Surrogate-model predictions

We ran ML-estimated r2SCAN+rVV10 on Fm-3m SrTe(100) on F-43m BeS(100) and found that its work of separation is 1.1 J m⁻².